Surrogate-model predictions

Calculations on interstitial Pd (Pd$_\text{i}$) diffusion in zinc-blende ZnS (singly positive) with ML-predicted HSE yield a migration barrier of 0.32 eV. With surrogate HSE, we obtain for the La$_\text{C}$–V$_\text{C}$ complex in carbon (C) in Fd$\bar{3}$m a binding energy (positive if they attract) (Fermi level at the valence band's top) of 8.63 eV.